In place of calculations or measurements, all entries below give a machine-learned model's estimate of what the named method would yield. Some random noise has been added.

The ML-predicted HSE06 prediction for the pairwise binding energy of a defect pair in diamond with Mo on the C sublattice next to one Zn atom in place of a host C atom (remark: all defects neutral) is 1.9 eV.
Our ML-predicted r2SCAN estimate of the separation energy per unit area (after relaxation, impurity kept on the side that minimizes the energy) for CoSi(110) (FeSi structure) coated with Cu(001), with N at a coverage of 1/3 ML at the boundary (remark: not checked against measurements) is 1.99 J/m2.
At the ML-predicted HSE06 level, the total binding energy for a cluster of two S and two Te substituted next to a vacancy in germanium (remark: all defects neutral) is about 8.8 eV.
Next is the 1NN complex of Co on a host lattice site with a single Al interstitial in germanium, where ML-predicted HSE06 puts the binding energy (separated minus paired, all defects neutral) at 2.8 eV.
Within the ML-predicted HSE06 approximation, the pairing energy (isolated neutral defects minus neutral pair, positive if bound) for one Ti atom in an interstitial position and substitutional Se in adjacent positions in the germanium lattice takes the value 1.5 eV.
If you need the pair stabilization energy (energy saved by combining two neutral defects into a neutral complex) for Be substituting for C and W at an interstitial site in adjacent positions in the C (Fd-3m) lattice, ML-predicted HSE06 gives about 8.0 eV.
At the ML-predicted HSE06 level, the complex binding energy (sum of the two neutral formation energies minus that of the neutral pair) for a single As atom replacing O as a nearest neighbour of Cd on the Hf sublattice in hafnon, HfSiO4 is about 3.28 eV.
